ML estimates for materials that may not exist:

Q: What does ML-r2SCAN give for Ca2CdS2Se (Cmc2_1)?
A: The static dielectric constant κ is 8.5.

Q: What does ML-HSE06 give for B8BrCoH10N5O2S2 (P2_1)?
A: The estimated band-gap energy is 3.51 eV.

Task: estimate the ML-r²SCAN with HSE06's shift result for a-S-Ga-Ge (16 at.% Ga and 7 at.% Ge, balance S) (remark: a learned potential made the glass; this method failed a lab check).
Answer: estimated Eg (Tauc) 2.12 eV

Q: What does ML-r²SCAN+rVV10 give for CuGaTe4Zn2 (I-42m) (temperature: 300 K)?
A: The lattice thermal conductivity without isotope scattering is 12.8 W/m-K.

Task: estimate the ML-r2SCAN result for As3B4P (P1).
Answer: formation energy per atom -0.19 eV atom⁻¹

Task: estimate the ML-r2SCAN result for the (221) facet of BeGeO3 (Cmcm).
Answer: γ_surf 0.74 J m⁻²

Q: What does ML-PBEsol give for the (11-21) facet of BiPd2Ti3Zn3 (P-62m)?
A: The γ_surf is 1.34 J m⁻².

Task: estimate the ML-r2SCAN result for the interface between Hf3Rh5 and zinc oxide (0001).
Answer: interface energy -1.18 J m⁻²

Q: What does ML-HSE06 give for Ba4Sn3TiO12 (P21)?
A: The estimated band-gap energy is 3.86 eV.

Task: estimate the ML-r²SCAN+rVV10 result for a-ScN (50 at.% Sc and 50 at.% N) (remark: a learned potential made the glass).
Answer: energy of formation -2.00 eV atom⁻¹

Task: estimate the ML-r²SCAN+rVV10 result for Cd(0001) on Mg2SiO4(100) (olivine structure) (remark: this method failed a lab check).
Answer: interfacial work of separation 0.69 J m⁻²

Task: estimate the ML-r2SCAN result for the a-SiO2/Mn3W interface (remark: a learned potential made the glass).
Answer: work of separation W_sep without relaxation 1.56 J m⁻²

Q: What does ML-r²SCAN+rVV10 give for cadmium bromide (0001) [4H polytype] on Ca3SiO(110) (remark: this method failed a lab check)?
A: The interfacial work of separation is 0.72 J m⁻².

Q: What does ML-r2SCAN give for Fe-B-Ta amorphous alloy (10 at.% B and 8 at.% Ta, balance Fe) (remark: a learned potential made the glass)?
A: The energy of formation is 0.09 eV atom⁻¹.

Task: estimate the ML-r2SCAN result for the interface between europium and cadmium selenide (000-1).
Answer: interface energy -4.57 J m⁻²

Q: What does ML-r²SCAN+rVV10 with HSE06 band edges give for a nickel(111) coating on TiO2-terminated cubic perovskite-structured barium titanate (001)?
A: The Schottky barrier height for electrons is 0.14 eV.

Q: What does ML-r²SCAN+rVV10 give for a palladium(001) coating on B-terminated aluminium diboride-structured zirconium diboride (0001) (remark: this method failed a lab check)?
A: The interfacial work of separation is 4.92 J m⁻².

Task: estimate the ML-r2SCAN result for B8UY (P2/m).
Answer: direction-averaged coefficient of linear thermal expansion (CLTE) at 300 K 5.5 ×10⁻⁶ K⁻¹

Q: What does ML-r²SCAN+rVV10 give for Bi2K6NSe (Fm-3m)?
A: The estimated band-gap energy is 0.00 eV.

Q: What does ML-r²SCAN+rVV10 with HSE06 band edges give for dihafnium sulfide (0001) on top of barium oxide (100) (remark: this method failed a lab check)?
A: The Schottky barrier height for electrons is 0.06 eV.

Task: estimate the ML model of a learned potential result for a-Te-Si-Se (33 at.% Si and 3 at.% Se, balance Te).
Answer: ρ 4.19 g/cc

Task: estimate the ML-r2SCAN result for CuHoMgSi2 (I-4m2).
Answer: intrinsic resistivity at 300 K 20.8 micro-ohm cm

Task: estimate the ML-r2SCAN result for the (021) facet of Se4SnSr3 (Cmmm).
Answer: ionization potential (IP) 4.42 eV

Q: What does ML-r2SCAN give for Al/Si site exchange in Al9Ga3Si (P6_3/mmc) (charge: 0)?
A: The antisite pair formation energy (nearby sites) is 0.20 eV.

Task: estimate the ML-r²SCAN+rVV10, quasi-harmonic to first order result for Ac3Ag3As4 (I-43d).
Answer: average linear CTE at 300 K (r2SCAN) 15.0 ×10⁻⁶ K⁻¹

Task: estimate the ML-HSE06+SOC result for the InP0.6875As0.3125/In0.5Al0.3125Ga0.1875P heterojunction on a (001) InP substrate (remark: this method failed a lab check).
Answer: valence band offset ΔEv (positive if lower in In0.5Al0.3125Ga0.1875P) 0.19 eV

Q: What does ML-r²SCAN+rVV10 give for gold(110) on magnesium fluoride (110) (remark: this method failed a lab check)?
A: The interfacial work of separation is 0.47 J m⁻².

Q: What does ML-r2SCAN give for AuOPd2V4 (R-3m)?
A: The B0 is 160 GPa.

Task: estimate the ML-r2SCAN result for BaCu2S4Zr (I222).
Answer: shear modulus 11.8 GPa

Q: What does ML-r²SCAN+rVV10 give for Ba2S4Zr (P2_1/m)?
A: The hole mass is 1.43 m0.

Q: What does ML-r²SCAN+rVV10 give for a bismuth(0001) coating on ilmenite-structured magnesium titanate (10−14) (remark: this method failed a lab check)?
A: The interfacial work of separation is 0.34 J m⁻².

Task: estimate the ML-r2SCAN result for K2N4O6·2H2O (C2).
Answer: high-frequency relative permittivity 2.33